Neural-network predictions for possibly hypothetical materials:

Fm-3m Pb(111) on I41/amd Ni2NF(001)
functional: ML-r2SCAN+rVV10 with HSE06 band edges
remark: this method failed a lab check
n-type Schottky barrier: 1.18 eV

C2/m TaTe2(20-1) on F-43m BAs(110), fit 3
functional: ML-r2SCAN+rVV10 with HSE06 band edges
remark: this method failed a lab check
n-type Schottky barrier: 1.24 eV

Cmcm tin selenide (010) with an I4/mmm protactinium(110) overlayer
functional: ML-r2SCAN+rVV10 with HSE06 band edges
remark: this method failed a lab check
n-type Schottky barrier: -0.08 eV

I-4 CZTSe(100) with a Cmc21 molybdenum diphosphide (010) overlayer
functional: ML-r2SCAN+rVV10 with HSE06 band edges
remark: this method failed a lab check
n-type Schottky barrier: 0.16 eV

Pnma yttrium fluoride (010) with a P-6m2 niobium nitride (10-11) overlayer
functional: ML-r2SCAN+rVV10 with HSE06 band edges
remark: this method failed a lab check
n-type Schottky barrier: 2.74 eV

Fm-3m uranium dinitride (110) with a Fm-3m tantalum nitride (100) overlayer
functional: ML-r2SCAN+rVV10 with HSE06 band edges
remark: this method failed a lab check
n-type Schottky barrier: 0.41 eV

R-3 In6WO12(0001) with a P42/mnm molybdenum dioxide (101) overlayer
functional: ML-r2SCAN+rVV10 with HSE06 band edges
remark: this method failed a lab check
n-type Schottky barrier: -0.07 eV

P63/mmc boron nitride (0001) with a Pm-3m Sr3SnO(100) overlayer
functional: ML-r2SCAN+rVV10 with HSE06 band edges
remark: this method failed a lab check
n-type Schottky barrier: 1.23 eV

Fm-3m Cu(100) on Immm K2PtS2(001)
functional: ML-r2SCAN+rVV10 with HSE06 band edges
remark: this method failed a lab check
n-type Schottky barrier: 1.85 eV

Cmcm BaPd(010) on P42/mnm FeGa3(001)
functional: ML-r2SCAN+rVV10 with HSE06 band edges
remark: this method failed a lab check
n-type Schottky barrier: 0.50 eV

R-3m barium hexafluorogermanate (10-10) with a P-6m2 tantalum nitride (10-10) overlayer
functional: ML-r2SCAN+rVV10 with HSE06 band edges
remark: this method failed a lab check
n-type Schottky barrier: 3.04 eV

I4/mmm barium peroxide (110) with an Im-3m molybdenum(110) overlayer
functional: ML-r2SCAN+rVV10 with HSE06 band edges
remark: this method failed a lab check
n-type Schottky barrier: 1.26 eV

R-3m Sb(0001) on Pnma LaInO3(100)
functional: ML-r2SCAN+rVV10 with HSE06 band edges
remark: this method failed a lab check
n-type Schottky barrier: 1.42 eV

Pm-3m NbO(100) on C2/c CaGa4O7(100)
functional: ML-r2SCAN+rVV10 with HSE06 band edges
remark: this method failed a lab check
n-type Schottky barrier: 0.58 eV

Cmcm HfSi2(010) on F-43m ZnS(110)
functional: ML-r2SCAN+rVV10 with HSE06 band edges
remark: this method failed a lab check
n-type Schottky barrier: 1.24 eV

Fm-3m lead fluoride (111) with a P6/mmm LaCu2(10-11) overlayer, lattice match 2
functional: ML-r2SCAN+rVV10 with HSE06 band edges
remark: this method failed a lab check
n-type Schottky barrier: 1.36 eV

Fm-3m barium fluoride (110) with a P42/mnm molybdenum dioxide (100) overlayer
functional: ML-r2SCAN+rVV10 with HSE06 band edges
remark: this method failed a lab check
n-type Schottky barrier: 5.07 eV

P21/c strontium metaniobate (010) with a P21/m molybdenum ditelluride (001) overlayer
functional: ML-r2SCAN+rVV10 with HSE06 band edges
remark: this method failed a lab check
n-type Schottky barrier: 1.63 eV

I-42d copper gallium diselenide (110) with an I4/mcm Pt3Ge(101) overlayer
functional: ML-r2SCAN+rVV10 with HSE06 band edges
remark: this method failed a lab check
n-type Schottky barrier: 0.53 eV

I4/mmm Ca4As2O(101) with a Fm-3m nickel(110) overlayer
functional: ML-r2SCAN+rVV10 with HSE06 band edges
remark: this method failed a lab check
n-type Schottky barrier: 0.64 eV

F-43m cadmium sulfide (110) with a Fm-3m praseodymium dihydride (111) overlayer
functional: ML-r2SCAN+rVV10 with HSE06 band edges
remark: this method failed a lab check; 4f levels left out
n-type Schottky barrier: -0.11 eV

I-4 CZTSe(100) with a Pm-3m TbMg(100) overlayer
functional: ML-r2SCAN+rVV10 with HSE06 band edges
remark: this method failed a lab check; 4f levels left out
n-type Schottky barrier: -0.04 eV

Pa-3 ruthenium disulfide (100) with a P-6m2 molybdenum monocarbide (11-20) overlayer
functional: ML-r2SCAN+rVV10 with HSE06 band edges
remark: this method failed a lab check
n-type Schottky barrier: 0.17 eV

P4/nmm Ba2OTe(001) with a Pm-3m YbIn(100) overlayer, lattice match 2
functional: ML-r2SCAN+rVV10 with HSE06 band edges
remark: this method failed a lab check
n-type Schottky barrier: 0.12 eV